monolayer MoSi2N4 on VS2 was studied in ML-r²SCAN+rVV10 with HSE06 band edges (remark: this method failed a lab check), where its φ$_{Bn}$ equals 1.9 eV.

Ta$_{3}$Ca/a-ZrO$_{2}$ was studied in ML-DFT-r2SCAN (remark: a learned potential made the glass), where its unrelaxed W$_{sep}$ equals 3.0 J m⁻².

Within ML-DFT-r2SCAN, orthorhombic RaSrNpO$_{5}$ (Pnma) is found to have a formation energy per atom of -3.2 eV atom⁻¹.

Within ML-DFT-r2SCAN, cubic CaLaAu$_{2}$ (Fm-3m) is found to have a shear modulus of 21 GPa.